{"compound": "Tl3PaSn2S6", "space_group": "#12", "system": "at 300 K", "method": "ML-r2SCAN+rVV10", "lattice thermal conductivity κ_l in the absence of isotopic disorder [W/mK]": 0.75}
{"compound": "MgZrTeO6", "space_group": "#102", "system": "at 300 K", "method": "ML-r2SCAN", "lattice thermal conductivity κ_l in the absence of isotopic disorder [W/mK]": 10.9}
{"compound": "PdN6O14", "space_group": "C2/m", "method": "ML-r2SCAN", "κ_L (avg., isotopically pure, 300 K, r2SCAN-BTE) [W/mK]": 1.48}
{"compound": "S3B2", "space_group": "#127", "system": "at 300 K", "method": "ML-r2SCAN", "lattice thermal conductivity κ_l in the absence of isotopic disorder [W/mK]": 25.1}
{"compound": "NiGaW2O8", "space_group": "#7", "method": "ML-r2SCAN", "κ_L (avg., isotopically pure, 300 K, r2SCAN-BTE) [W/mK]": 6.9}
{"compound": "MnAlCrS4", "space_group": "#74", "system": "at 300 K", "method": "ML-r2SCAN+U", "lattice thermal conductivity κ_l in the absence of isotopic disorder [W/mK]": 13.7}
{"compound": "Ga2MnHgO6", "space_group": "#14", "system": "at 300 K", "method": "ML-r2SCAN+U", "lattice thermal conductivity κ_l in the absence of isotopic disorder [W/mK]": 3.5}
{"compound": "GaAlSe3", "space_group": "#8", "system": "temperature: 300", "method": "ML-r2SCAN+rVV10", "κ_L (avg., isotopically pure, 300 K, r2SCAN-BTE) [W/mK]": 8.4}